Predictions of a model fitted to DFT for real and hypothetical materials (not simulated directly)

According to ML-r2SCAN+rVV10, Li2MgTiS4 (P2/m) (remark: without LO-TO splitting) has a top zone-centre optical mode of 384 cm^-1.